Machine-learning estimates for possibly hypothetical materials.

formula & symmetry & theory & result \\
\hline
monoclinic SnSrBa$_{2}$Te$_{4}$ & P2/m, #10 & ML-r²SCAN+rVV10 shifted to the HSE06 gap & direct absorption edge (α = 1 μm⁻¹) 2.49 eV \\
tetragonal Ru$_{5}$TaHf$_{2}$Se$_{2}$ & P4/mbm, #127 & ML-r²SCAN & real part of the dielectric constant at a wavelength of 633 nm 17.5 \\